Re₃HSe₄ (space group P1̄)
functional: ML-r2SCAN+rVV10, quasi-harmonic to first order
α_V/3 at room temperature (r2SCAN): 9.9 ×10⁻⁶ K⁻¹

a-Sb–Se–S (47 at.% Sb, 33 at.% Se and 20 at.% S)
functional: ML-DFT (r2SCAN)
remark: a learned potential made the glass
dielectric constant κ (static): 27.5

SrNd₂O₄ (space group Fd3̄m)
functional: ML-hybrid DFT (HSE06)
remark: 4f levels left out
predicted band gap E_g: 5.04 eV

YHf₂NpRu₃ (space group P1̄)
functional: ML-DFT (r2SCAN)
compression modulus: 129 GPa

RbAcSiS₄ (space group P2₁/m)
functional: ML-DFT (r2SCAN)
ΔE_f: -1.72 eV/atom

CuZn(110) on CaTiO3(001) (orthorhombic perovskite structure)
functional: ML-r2SCAN+rVV10 with HSE06 band edges
electron barrier height: 0.27 eV

ZnAl₂Se₃S (space group P1), T = 300 K
functional: ML-r2SCAN+rVV10
lattice contribution to thermal conductivity in the isotopically pure limit: 10.7 W/mK

Ca₄Al₆O₁₂Se (space group P1̄)
functional: ML-hybrid DFT (HSE06)
electronic contribution to the dielectric constant: 2.78

Ni₃RhAl₄ (space group P4/mmm)
functional: ML-DFT (r2SCAN)
intraband plasma frequency: 5.64 eV

NaTaO₃–Sr₀.₅Pb₀.₅Hf₀.₅Ti₀.₅O₃ heterointerface on a (001) SrTiO₃ substrate
functional: an ML model of a dielectric-dependent hybrid+SOC
remark: this method failed a lab check
electron barrier from the first layer into the second layer: 0.23 eV

Na₂FeSeO₆ (space group R3)
functional: ML-r2SCAN+U
hole effective mass: 10.0 m0

strontium triarsenide (space group R3̄m)
functional: ML-DFT (r2SCAN)
bulk resistivity at room temperature: 85 μΩ-cm

Sb (space group R-3m), dilute Ge solute
functional: ML-r2SCAN+rVV10
solution enthalpy referenced to the pure solute element: 0.27 eV

ScCu (space group P-6m2), (10-11) surface
functional: ML-DFT (r2SCAN)
surface energy γ: 1.41 J/m^2

Mn₂Pd (space group Pnma), (0 0 1) surface
functional: ML-DFT (r2SCAN)
surface energy γ: 1.65 J/m^2

Na₁₄Th₂W₁₁O₄₄ (space group P4₂mc), temperature: 300
functional: ML-DFT (r2SCAN)
r2SCAN-BTE orientationally averaged lattice thermal conductivity at room temperature in the isotopically pure limit: 1.05 W/mK